{"formula": "Sc2MnSi", "sg": "Fm-3m", "xc": "ML-PBEsol", "phonon-limited resistivity at 300 K [μΩ cm]": 57}
{"formula": "In3CO2", "sg": "Immm", "xc": "ML-PBEsol", "phonon-limited resistivity at 300 K [μΩ cm]": 23}
{"formula": "Sr3Si2In2", "sg": "Immm", "xc": "ML-r2SCAN", "phonon-limited resistivity at 300 K [μΩ cm]": 67}
{"formula": "ZnIn4GePd4Pt", "sg": "Cmcm", "xc": "ML-PBEsol", "phonon-limited resistivity at 300 K [μΩ cm]": 13}
{"formula": "Cr2FeIrN", "sg": "Pmm2", "xc": "ML-r2SCAN", "phonon-limited resistivity at 300 K [μΩ cm]": 36}
{"formula": "ZnIr3", "sg": "Pm-3m", "xc": "ML-r2SCAN", "phonon-limited resistivity at 300 K [μΩ cm]": 21}
{"formula": "NiAgAs", "sg": "F-43m", "xc": "ML-PBEsol", "phonon-limited resistivity at 300 K [μΩ cm]": 17}
{"formula": "Ba6Ge3Pd16Ru2Au5", "sg": "Pmm2", "xc": "ML-r2SCAN", "phonon-limited resistivity at 300 K [μΩ cm]": 45}
{"formula": "YTa9I4", "sg": "I4/mcm", "xc": "ML-r2SCAN", "phonon-limited resistivity at 300 K [μΩ cm]": 113}
{"formula": "Sc2TiB6", "sg": "P6/mmm", "xc": "ML-PBEsol", "phonon-limited resistivity at 300 K [μΩ cm]": 8}
{"formula": "ordered Mg0.25Hg0.75Pt", "sg": "P-42m", "xc": "ML-r2SCAN", "phonon-limited resistivity at 300 K [μΩ cm]": 7}
{"formula": "NbPtCuZn", "sg": "F-43m", "xc": "ML-PBEsol", "phonon-limited resistivity at 300 K [μΩ cm]": 74}
{"formula": "FeCoSb4", "sg": "P2/m", "xc": "ML-PBEsol", "phonon-limited resistivity at 300 K [μΩ cm]": 39}
{"formula": "EuTmCdPd", "sg": "Cmmm", "xc": "ML-PBEsol with spin–orbit coupling", "phonon-limited resistivity at 300 K [μΩ cm]": 31}
{"formula": "CuSc4O", "sg": "Cmcm", "xc": "ML-r2SCAN", "phonon-limited resistivity at 300 K [μΩ cm]": 113}
{"formula": "Sc6Al3Zn16Ir3", "sg": "P1", "xc": "ML-r2SCAN", "phonon-limited resistivity at 300 K [μΩ cm]": 60}
{"formula": "Tc2Sn5Pd3", "sg": "P2_13", "xc": "ML-r2SCAN", "phonon-limited resistivity at 300 K [μΩ cm]": 94}
{"formula": "Co15P49", "sg": "R-3", "xc": "ML-PBEsol", "phonon-limited resistivity at 300 K [μΩ cm]": 83}
{"formula": "Y5Al2Co3Sb10", "sg": "R-3c", "xc": "ML-r2SCAN", "phonon-limited resistivity at 300 K [μΩ cm]": 67}
{"formula": "Gd2SiBr", "sg": "R-3m", "xc": "ML-PBEsol", "phonon-limited resistivity at 300 K [μΩ cm]": 40}
{"formula": "LaYPtGa", "sg": "Amm2", "xc": "ML-r2SCAN", "phonon-limited resistivity at 300 K [μΩ cm]": 87}
{"formula": "Co2Zn3Sb4", "sg": "R3m", "xc": "ML-r2SCAN", "phonon-limited resistivity at 300 K [μΩ cm]": 41}
{"formula": "V3Mo5F2", "sg": "Pm-3m", "xc": "ML-r2SCAN", "phonon-limited resistivity at 300 K [μΩ cm]": 26}
{"formula": "Si8N7", "sg": "Fm-3m", "xc": "ML-PBEsol", "phonon-limited resistivity at 300 K [μΩ cm]": 25}